Approximate values from a learned model for possibly hypothetical materials (not simulated directly)

Within ML-r2SCAN meta-GGA, the H impurity in Ru at T = 900 K is found to have a ΔG_seg at grain boundaries of -0.48 eV.
Within ML-r2SCAN meta-GGA, the F impurity in Ag at T = 800 K is found to have a ΔG_seg at grain boundaries of -0.59 eV.
Pb in Ti at 750 K was studied in ML-r2SCAN meta-GGA, where its ΔG_seg at grain boundaries equals -0.34 eV.
the Al impurity in Ru at T = 500 K was studied in ML-r2SCAN meta-GGA, where its ΔG_seg at grain boundaries equals -0.37 eV.
N in hcp Co at 550 K was studied in ML-r2SCAN meta-GGA, where its ΔG_seg at grain boundaries equals -0.53 eV.
Within ML-r2SCAN meta-GGA, the Bi impurity in Ni at T = 650 K is found to have a ΔG_seg at grain boundaries of -1.15 eV.
the Si impurity in Ni at T = 550 K was studied in ML-r2SCAN meta-GGA, where its ΔG_seg at grain boundaries equals -0.41 eV.
Within ML-r2SCAN meta-GGA, the Ga impurity in Al at T = 550 K is found to have a ΔG_seg at grain boundaries of -0.23 eV.
Within ML-r2SCAN meta-GGA, the Mo impurity in Ru at T = 400 K is found to have a ΔG_seg at grain boundaries of -0.16 eV.
Within ML-r2SCAN meta-GGA, S in Rh at 800 K is found to have a ΔG_seg at grain boundaries of -1.53 eV.
the S impurity in Au at T = 700 K was studied in ML-r2SCAN meta-GGA, where its ΔG_seg at grain boundaries equals -0.66 eV.
Within ML-r2SCAN meta-GGA, the K impurity in Ta at T = 600 K is found to have a ΔG_seg at grain boundaries of -1.77 eV.
Ga in Rh at 400 K was studied in ML-r2SCAN meta-GGA, where its ΔG_seg at grain boundaries equals -0.34 eV.
Within ML-r2SCAN meta-GGA, the Tl impurity in Cu at T = 400 K is found to have a ΔG_seg at grain boundaries of -0.77 eV.
La in Al at 550 K was studied in ML-r2SCAN meta-GGA, where its ΔG_seg at grain boundaries equals -1.81 eV.
the Co impurity in Pt at T = 750 K was studied in ML-r2SCAN meta-GGA, where its ΔG_seg at grain boundaries equals 0.05 eV.
Within ML-r2SCAN meta-GGA, Zr in Au at 550 K is found to have a ΔG_seg at grain boundaries of -0.21 eV.
the O impurity in Ru at T = 800 K was studied in ML-r2SCAN meta-GGA, where its ΔG_seg at grain boundaries equals -1.42 eV.
the Si impurity in Ni at T = 400 K was studied in ML-r2SCAN meta-GGA, where its ΔG_seg at grain boundaries equals -0.43 eV.
the O impurity in Ag at T = 600 K was studied in ML-r2SCAN meta-GGA, where its ΔG_seg at grain boundaries equals -0.36 eV.
the Tc impurity in Ta at T = 450 K was studied in ML-r2SCAN meta-GGA, where its ΔG_seg at grain boundaries equals -0.21 eV.
the Bi impurity in Pt at T = 850 K was studied in ML-r2SCAN meta-GGA, where its ΔG_seg at grain boundaries equals -0.66 eV.
Within ML-r2SCAN meta-GGA, Mn in Ta at 900 K is found to have a ΔG_seg at grain boundaries of -0.69 eV.
the Mn impurity in W at T = 550 K was studied in ML-r2SCAN meta-GGA, where its ΔG_seg at grain boundaries equals -0.66 eV.